Estimated by a model fitted to DFT

Within ML-r2SCAN+rVV10, V(110) bonded to Si-terminated Mo5Si3(110) (W5Si3 type) (remark: this method has passed no lab check, and failed one on pairs that react) is found to have a W_sep of 4.87 J/m2. Within ML-r2SCAN+rVV10, F-43m BeSe(110) on R-3m Sr2NI(10-14) is found to have a W_sep of 0.41 J/m2. Within ML-r2SCAN+rVV10, tetragonal Ta2Ni(110) on top of full-Heusler Co2MnSn(110) is found to have a W_sep of 4.61 J/m2. orthorhombic Mo2C(101) on top of trigonal HfS2(0001) was studied in ML-r2SCAN+rVV10 (remark: this method failed a lab check: work of separation), where its W_sep equals 1.68 J/m2. hexagonal Ti2GaC(0001) on top of tetragonal SnO(001) was studied in ML-r2SCAN+rVV10 (remark: this method failed a lab check: work of separation), where its W_sep equals 1.92 J/m2. Within ML-r2SCAN+rVV10, La(111) on W2C(101) (ζ-Fe2N structure) (remark: this method has passed no lab check, and failed one on pairs that react) is found to have a W_sep of 3.24 J/m2. B2 NdZn(110) on top of tetragonal RbAlF4(001) was studied in ML-r2SCAN+rVV10 (remark: this method failed a lab check: work of separation), where its W_sep equals 0.23 J/m2. Co(0001) bonded to Ga2O3(11−20) (corundum structure) was studied in ML-r2SCAN+rVV10 (remark: this method failed a lab check: a work of adhesion's change between two substrates), where its W_sep equals 1.63 J/m2. Within ML-r2SCAN+rVV10, Fm-3m NaF(100) on F-43m DyNiSb(100) is found to have a W_sep of 0.64 J/m2. Within ML-r2SCAN+rVV10, F-43m CdSe(110) on F-43m ScNiSb(110) is found to have a W_sep of 1.66 J/m2. tetragonal Hf2Si(101) on top of hexagonal Mo2GaC(0001) was studied in ML-r2SCAN+rVV10, where its W_sep equals 4.61 J/m2. 3C-Ag(110) on top of hexagonal V2AlC(0001) was studied in ML-r2SCAN+rVV10, where its W_sep equals 2.84 J/m2. Within ML-r2SCAN+rVV10, tetragonal Cu2ZnSnSe4(001) on top of cubic KMnF3(100) is found to have a W_sep of 0.88 J/m2. Within ML-r2SCAN+rVV10, orthorhombic CaCl2(010) on top of monoclinic Sc2Si2O7(110) is found to have a W_sep of 0.51 J/m2. Within ML-r2SCAN+rVV10, Fm-3m Al(111) on Fm-3m Ca(111) is found to have a W_sep of 1.62 J/m2. tetragonal TiGa3(112) on top of trigonal Ta2C(10-10) was studied in ML-r2SCAN+rVV10, where its W_sep equals 4.3 J/m2.